Surrogate-model predictions

[surrogate HSE06 hybrid DFT] 4H-SiC, pair made of silicon-site beryllium and interstitial vanadium: E_bind (> 0 is attractive) for (Be_Si-vanadiumᵢ)′ formed from Be_Si′′ + vanadiumᵢ• = 2.42 eV